Estimates, from a fitted model

# ML-estimated Hill shear modulus [GPa]; ML-estimated thermal conductivity [W/(m K)]; ML-estimated melting point [kelvins]; ML-estimated modulus of compression [gigapascals]
Mg0.2Ni0.8H2 41.6 21.3 779 90
Cs<sub>3</sub>FeF<sub>6</sub> (P2<sub>1</sub>/c, no. 14) 12.0 1.08 959 29
NbAl<sub>2</sub> 93 25.7 1995 140
BaCd<sub>2</sub> 13.4 10.1 895 28
Zr<sub>4</sub>AlC<sub>3</sub> 119 23.6 2724 160
TbMn 27.7 4.97 1343 55
Ti<sub>3</sub>Si<sub>0.6</sub>Ge<sub>0.4</sub>C<sub>2</sub> 135 32.5 2456 170
YbTiMn 30.0 3.35 1136 60
BaH<sub>4</sub>SeO<sub>6</sub> 13.1 1.12 701 31
CaBaMgAs2 29.5 1.49 1570 43
Yb3Ge5 38.4 9.2 1331 71
SnIF 9.3 0.85 576 21
SrHo2Fe2O7 75 3.83 1949 160
I4/mmm Ca2CeTa2N6 87 3.18 2023 140
Ca<sub>0.03</sub>CrY<sub>0.97</sub>O<sub>3</sub> 107 4.36 2662 200
ZrCdS3 25.2 1.72 1431 63
NbAl 82 32.3 2114 150
Li<sub>4</sub>Br<sub>2</sub>O 24.8 1.68 964 37
CaMg(SnO<sub>3</sub>)<sub>2</sub> (R-3, no. 148) 72 6.6 2150 140
Ta<sub>2</sub>C<sub>0.9751</sub>Al<sub>0.0098</sub> 140 46.9 3423 270
Nd<sub>2</sub>W<sub>4</sub>O<sub>15</sub> 34.1 1.83 1460 68
Al<sub>0.8</sub>Ru<sub>6.27</sub>Co<sub>0.05</sub>Tc<sub>0.88</sub> (Pm-3m, no. 221) 131 23.1 2021 280
C2 Er1 Fe1 88 10.4 1977 170
Al1 Nb1 O8 Si2 71 3.94 1799 140
Nb<sub>3</sub>AlC (Pm-3m, no. 221) 96 18.6 2171 180
Sr<sub>3</sub>Bi 14.9 0.92 1414 24
Br<sub>2</sub>Xe 4.61 1.06 351 9
Al<sub>0.64</sub>In<sub>0.16</sub>Co<sub>6.32</sub>W<sub>0.88</sub> 94 16.9 1497 210
TaTiMo 65 26.6 2288 190
Sb2PtS3O8 16.2 2.67 757 27
MoNbHf (Im-3m, no. 229) 52 28.5 2359 160
Y<sub>0.99</sub>Ca<sub>0.01</sub>CrO<sub>3</sub> 107 4.51 2685 200